All values below are estimates from a machine-learned model of what the named method would give, not calculations or measurements. Some random noise has been added.

In the ML-estimated r2SCAN description of a substitutional In atom located at the Si(001)/Ti2Pd3 boundary (remark: an idealized interface), the best-site segregation energy is -1.50 eV.
[ML-estimated r2SCAN] The relaxed film-substrate work of separation for the interface between Cr(110) and VN(110) (rock salt structure) containing 7.0 Cl atoms per square nanometre (remark: not checked against measurements) is about 0.6 J/m2.
The ML-estimated HSE06 data give the binding energy (energy released when two neutral defects form a neutral pair) for the Fe interstitial immediately neighbouring one Sc atom in place of a host Si atom in SiC (P63mc) as about 2.9 eV.
We report the ML-estimated r2SCAN+rVV10 work of separation after relaxation for a layer of Ag(111) on a substrate of LaInO3(010) (orthorhombic perovskite structure) with S at a coverage of 2/3 ML sandwiched between them (remark: this method failed a lab check: a work of adhesion's change between two substrates) as 1.05 J/m2.
Note that the ML-estimated r2SCAN energy of segregation (dopant at the optimal interface site minus dopant in the semiconductor) for the IrSn/Si(001) heterointerface hosting N substituting for Si (remark: an idealized interface) is -1.3 eV.
For the amorphous Al0.7Ca0.3O1.35/SiGe3(001) heterointerface hosting a single C atom replacing Si (remark: an idealized interface; a learned potential made the glass), the interface segregation energy expected from ML-estimated r2SCAN is -1.0 eV.
In the case of one N atom in an interstitial position at the plane of contact between YPt3 and Ge(111) (remark: an idealized interface), the segregation energy per dopant atom from ML-estimated r2SCAN is -2.0 eV.
The table lists the ML-estimated HSE06 defect-defect binding energy for Sn at a site normally held by Ge in the first coordination shell of Al substituting for Ge in germanium (remark: all defects neutral) as about 0.1 eV.
Going by ML-estimated HSE06, the neutral-pair binding energy for a defect pair in rutile TiO2 with a single Te atom replacing O next to one Cu atom in an interstitial position should be about -1.0 eV.
Within the ML-estimated HSE06 approximation, the pairing energy (isolated neutral defects minus neutral pair, positive if bound) for an interstitial Cu atom and Te occupying one As site side by side in zinc-blende GaAs takes the value 0.10 eV.
The table lists the ML-estimated HSE06 complex binding energy (sum of the two neutral formation energies minus that of the neutral pair) for one Ru atom in place of a host Zr atom paired with the Sb-on-O substitution at nearest-neighbour distance in zircon, ZrSiO4 as 4.9 eV.
The neutral-pair binding energy (positive when the pair is more stable than its separate neutral parts) for As occupying one Si site next to interstitial Hf in Si (Fd-3m), according to ML-estimated HSE06, is about 0.4 eV.
ML-estimated HSE06 puts the pair dissociation energy (energy needed to split the neutral pair into isolated neutral defects) for one Se atom in place of a host O atom in the first coordination shell of H at a site normally held by O in polar orthorhombic HfO2 at 0.74 eV.
Within ML-estimated r2SCAN, the segregation energy per atom (most stable interface position minus a position inside the semiconductor) for an extra Zn atom between lattice sites sitting between the Pd film and the Si(110) surface (remark: an idealized interface) comes to -1.9 eV.
With exchange and correlation described by ML-estimated r2SCAN, the segregation energy (best interface site versus semiconductor bulk, negative values favour pile-up) for one Hf atom in an interstitial position where Ca5Si3 meets Ge(111) (remark: an idealized interface) is -1.01 eV.
